A fitted model's guesses.

crystalline Mo3AlC4 electrode on a-ZrO2 by ML-r2SCAN (remark: a learned potential made the glass) → W_sep (unrelaxed) 2.30 J m-2
crystalline Ag3Ru electrode on a-Al2O3 by ML-r2SCAN (remark: a learned potential made the glass) → W_sep (unrelaxed) 0.86 J m-2
BeZr electrode on a-Al2O3 by ML-r2SCAN (remark: a learned potential made the glass) → W_sep (unrelaxed) 3.44 J m-2
crystalline Cr3YN4 electrode on a-ZrO2, interfacial oxygen 7 nm⁻² by ML-r2SCAN (remark: a learned potential made the glass) → W_sep (unrelaxed) 3.62 J m-2
Ru3Tc electrode on a-ZrO2, interfacial oxygen 2 nm⁻² by ML-r2SCAN (remark: a learned potential made the glass) → W_sep (unrelaxed) 2.34 J m-2
AgSb electrode on a-ZrO2 by ML-r2SCAN (remark: a learned potential made the glass) → W_sep (unrelaxed) 0.27 J m-2
Re3Mn electrode on a-ZrO2 by ML-r2SCAN (remark: a learned potential made the glass) → W_sep (unrelaxed) 2.99 J m-2
PtSi on amorphous HfO2 by ML-r2SCAN (remark: a learned potential made the glass) → W_sep (unrelaxed) 1.87 J m-2
BaAg electrode on a-ZrO2 by ML-r2SCAN (remark: a learned potential made the glass) → W_sep (unrelaxed) 2.37 J m-2
crystalline Mo3ZrC4 electrode on a-HfO2 by ML-r2SCAN (remark: a learned potential made the glass) → W_sep (unrelaxed) 1.62 J m-2
Ca3V on amorphous Al2O3 with 7 O/nm² between them by ML-r2SCAN (remark: a learned potential made the glass) → W_sep (unrelaxed) 2.37 J m-2
Ta3V on amorphous Al2O3 by ML-r2SCAN (remark: a learned potential made the glass) → W_sep (unrelaxed) 3.13 J m-2
largely disordered Sc on amorphous Al2O3 with 7 O/nm² between them by ML-r2SCAN (remark: a learned potential made the glass) → W_sep (unrelaxed) 3.01 J m-2
crystalline Zn3Ru electrode on a-ZrO2, interfacial oxygen 4.5 nm⁻² by ML-r2SCAN (remark: a learned potential made the glass) → W_sep (unrelaxed) 2.74 J m-2
crystalline Tc3Ta electrode on a-HfO2 by ML-r2SCAN (remark: a learned potential made the glass) → W_sep (unrelaxed) 2.77 J m-2
HfTa electrode on a-ZrO2 by ML-r2SCAN (remark: a learned potential made the glass) → W_sep (unrelaxed) 4.23 J m-2
HfLa on amorphous HfO2 by ML-r2SCAN (remark: a learned potential made the glass) → W_sep (unrelaxed) 2.99 J m-2
PbTi on amorphous Al2O3 with 2 O/nm² between them by ML-r2SCAN (remark: a learned potential made the glass) → W_sep (unrelaxed) 1.41 J m-2
largely disordered Rh3Y electrode on a-ZrO2 by ML-r2SCAN (remark: a learned potential made the glass) → W_sep (unrelaxed) 3.74 J m-2
crystalline Hf3MoN4 electrode on a-HfO2, interfacial oxygen 4.5 nm⁻² by ML-r2SCAN (remark: a learned potential made the glass) → W_sep (unrelaxed) 5.38 J m-2
IrPt electrode on a-Al2O3, interfacial oxygen 4.5 nm⁻² by ML-r2SCAN (remark: a learned potential made the glass) → W_sep (unrelaxed) 1.66 J m-2
Ni3Ir electrode on a-Al2O3 by ML-r2SCAN (remark: a learned potential made the glass) → W_sep (unrelaxed) 1.63 J m-2
Hf3Bi electrode on a-SiO2 by ML-r2SCAN (remark: a learned potential made the glass) → W_sep (unrelaxed) 0.84 J m-2
largely disordered Ag3Ru electrode on a-HfO2, interfacial oxygen 2 nm⁻² by ML-r2SCAN (remark: a learned potential made the glass) → W_sep (unrelaxed) 1.98 J m-2